# Learned estimates of DFT results for possibly hypothetical materials (not first-principles results)

We ran ML-DFT (r2SCAN) on trigonal AsS<sub>12</sub>O (space group #162) (T/K = 300) and found that its isotopically pure lattice thermal conductivity is 0.9 W/(m K).

When monoclinic Rb<sub>3</sub>K<sub>2</sub>NaBr<sub>6</sub> (space group #12) (temperature: 300) is calculated with ML-r2SCAN+rVV10, the mean lattice thermal conductivity with one isotope of each element at 300 K by the Boltzmann equation in r2SCAN is 0.7 W/(m K).